Estimates from a network trained on simulations for possibly hypothetical materials

ML-r2SCAN meta-GGA predicts that monoclinic CaNi2As2 (C2/m, monoclinic) has a K/G of 2.08. ML-r2SCAN+rVV10 predicts that orthorhombic ordered Mg0.25Cd0.75Te (Pcca, orthorhombic) has a constant-volume specific heat capacity at 298 K of 0.221 kJ/(kg K). ML-r2SCAN meta-GGA gives orthorhombic HoPdGa4 (Cmcm, orthorhombic) an imaginary part of the interband dielectric function at 2 eV of 28.8. ML-r2SCAN meta-GGA predicts that orthorhombic Nb4ZnGa3Ni3Pt (Imm2, orthorhombic) has a spectral extent of optical hyperbolicity of 0.000 eV. ML-r2SCAN meta-GGA gives Ni4AgAu4 (I4/mmm) a maximum plasma frequency of 4.73 eV. ML-r2SCAN meta-GGA predicts that cubic CaGa4Ni (F-43m, cubic) has a solar energy absorption of an opaque layer of 32.5 %. ML-r2SCAN meta-GGA predicts that hexagonal Mg3AuAg2In3 (P-62m, hexagonal) has a shear sound velocity of 1.74 km/s. ML-r2SCAN meta-GGA gives orthorhombic Sc4CuSi3 (Pmm2, orthorhombic) an elastic constant C12 of 82 GPa. ML-r2SCAN meta-GGA predicts that LiBaMgSiN3 (C2/m) has a highest zone-center longitudinal optical phonon frequency of 911 cm⁻¹. ML-r2SCAN meta-GGA gives monoclinic W4Zn3 (P21/m, monoclinic) an imaginary part of the interband dielectric function at 5 eV of 15.2. ML-r2SCAN meta-GGA predicts that orthorhombic TmRhNi (Pnma, orthorhombic) has an imaginary part of the interband dielectric function at 1.5 eV of 32.8. ML-r2SCAN shifted to the HSE06 gap predicts that monoclinic beryllium polyphosphate (P21/c, monoclinic) has a theoretical maximum power conversion efficiency of a 0.5 μm thick solar cell from direct absorption of 0.0 %. ML-r2SCAN+U gives MnTe2O4 (P42/mbc) (at 300 K) a lattice thermal conductivity (kL) of 2.23 W m-1 K-1. ML-r2SCAN meta-GGA predicts that tetragonal YNi2Zn2 (I4/mmm, tetragonal) has a ρλ of 10.9 ×10⁻¹⁶ Ω m². ML-r2SCAN meta-GGA predicts that Mg4CdS5 (P1) has a total intensity of the IR-active modes of 3615 km/mol. ML-r2SCAN meta-GGA predicts that tetragonal TiNb4Rh5 (P4/mmm, tetragonal) has a 700–1350 nm absorption cross section per volume of a sphere in water in the small-particle limit of 4.51 μm²/μm³. ML-r2SCAN meta-GGA gives orthorhombic ZrAuNi2 (Cmcm, orthorhombic) a predicted Eg (with SOC) of 0.00 eV. ML-r2SCAN meta-GGA predicts that K2PdS2 (Cmc21) (at 300 K) has a median lifetime of heat-carrying phonons of 5.5 ps. ML-r2SCAN meta-GGA predicts that rhombohedral Y3ZnGa6Fe3Mo (R-3m, rhombohedral) has an imaginary part of the interband dielectric function at 5 eV of 9.1. ML-HSE06 hybrid DFT gives trigonal TiIBr (P3m1, trigonal) a predicted Eg (with SOC) of 2.45 eV. ML-r2SCAN meta-GGA gives V2Co3Ir3 (Pm) an imaginary part of the interband dielectric function at 1 eV of 46.5. ML-r2SCAN+rVV10 predicts that orthorhombic Sr2SiS4 (Ama2, orthorhombic) has a Debye temperature from the first moment of the phonon density of states of 425 K. ML-r2SCAN meta-GGA predicts that monoclinic MnGaAg2AsRu (P21/m, monoclinic) has a ρλ of 26.5 ×10⁻¹⁶ Ω m². ML-r2SCAN meta-GGA gives a neutral manganese vacancy defect in orthorhombic MnPd (Cmcm, orthorhombic) (at the Mn-rich extreme) a total moment difference (final − initial) of 5.10 μ_B.